Zr3TiPd2 (P4mm), (110) surface by ML-RPBE → adsorption energy of H by RPBE -0.83 eV
KSr2ScSi2O8 (P-3m1) by ML-r2SCAN meta-GGA → bulk modulus 110 GPa
InGa3As4 (P-43m), B on As's site by ML-HSE06 hybrid DFT (remark: further charges may be stable) → transition level above valence band (0/-1) 0.11 eV
Bi9 Cl5 Cs2 I3 Mn1 Tl1 (P1) by ML-r²SCAN+rVV10 → bulk modulus 15.2 GPa
CrNiIrRh (R-3m) by ML-r2SCAN meta-GGA → predicted band gap 0.00 eV
Hf1 Mg2 Zr1 (P2_1/m), (001)-oriented surface by ML-r2SCAN meta-GGA → work function 3.56 eV
K3 Sb1 (Fm-3m), Ba_K by ML-HSE06 hybrid DFT (remark: further charges may be stable) → transition level above valence band (+1/0) 1.49 eV
TlY5Se4 (I4/m), (112) surface by ML-r2SCAN meta-GGA → work function 2.95 eV
Ba1 O5 Tl5 (I222) by ML-r²SCAN+rVV10 → hole mass 1.59 m_e
Dy4 In2 Mg4 S13 (P1) by ML-HSE06 hybrid DFT (remark: 4f levels left out) → predicted band gap 3.02 eV
interface of KNbxSb1−xO3 (x = 0.5) with KTaO3 on SrTiO3(001) by an ML model of a dielectric-dependent hybrid with spin–orbit coupling (remark: this method failed a lab check) → electron barrier from the first layer into the second -0.81 eV
cubic TmMg(100)/cubic HfO2(111) interface by ML-r²SCAN+rVV10 with HSE06 band edges (remark: this method failed a lab check; 4f levels left out) → electron barrier 0.92 eV
N4 Si1 Zr2 (P-3m1) by ML-r2SCAN meta-GGA → mean linear thermal expansion at 300 K 6.1 ppm/K
Cd2 Te5 (I4/mcm) by ML-r²SCAN+rVV10 → energy of formation -0.19 eV per atom
amorphous Ti66Si21W13 oxide by ML-r²SCAN+rVV10 (remark: a learned potential made the glass) → density 3.89 g/cm³
MgCdTe2 (P-3m1), (21-30) surface by ML-r²SCAN+rVV10 → ionization potential 5.23 eV
TiPt3 on BAs(001) by ML-r²SCAN with HSE06 band edges (remark: this method failed a lab check) → electron barrier 1.32 eV
amorphous Mg55Si45 oxynitride with 40% N by ML-r2SCAN meta-GGA (remark: a learned potential made the glass) → predicted gap with tail states 3.04 eV
Ba1 Hf1 O5 Sn1 (C2/c) by ML-r2SCAN meta-GGA (remark: without LO-TO splitting) → top optical phonon 787 cm⁻¹
La2 Ni1 Si2 (C2/m), neutral V_Ni, Ni-rich growth conditions by ML-r2SCAN meta-GGA → defect formation energy 1.37 eV
Cd2 Cr1 Ga3 O8 (R-3m) by ML-r²SCAN+U → predicted band gap 2.05 eV
Co8 Ir1 (I4/mmm), (110)-oriented surface by ML-r2SCAN meta-GGA → work function 4.94 eV
Mg1 Pd1 Sc2 Sr2 Te4 (P-1) by ML-r²SCAN and r²SCAN+rVV10 → static permittivity 20.0
Bi1 Ga2 Hg1 Te4 (P3m1), neutral V_Bi, Bi-rich growth conditions by ML-r²SCAN+rVV10 → defect formation energy 0.42 eV
Mg5 Y1 Zr4 (Cmmm), (151)-oriented surface by ML-r2SCAN meta-GGA → adsorption energy of F by r2SCAN -2.88 eV
glassy As44Ge20Te36 by ML-r²SCAN+rVV10 (remark: a learned potential made the glass) → density 5.17 g/cm³
Ga(010)–monolayer phosphorene interface by ML-r²SCAN+rVV10 with HSE06 band edges (remark: this method failed a lab check) → electron barrier 0.56 eV
Ir3 Rh1 (Pm-3m), (211)-oriented surface by ML-r2SCAN meta-GGA → work function 5.16 eV
Cd16 Ir1 S3 Sn1 Te14 (P2_1/c), F_S by ML-r²SCAN with HSE06 band edges (remark: further charges may be stable) → transition level above valence band (+1/0) 0.80 eV
amorphous Ta32Cu35Ni33 by ML-r2SCAN meta-GGA (remark: a learned potential made the glass; the modulus is about 15% above a fully relaxed glass's) → Young's modulus 132 GPa
amorphous C55Si36H9 at 2.788 g/cm³ by ML-r²SCAN+rVV10 (remark: a learned potential made the glass) → formation energy 0.27 eV/atom
Au1 Pt2 Zn3 (P4/mmm), (113)-oriented surface by ML-r2SCAN meta-GGA → work function 4.72 eV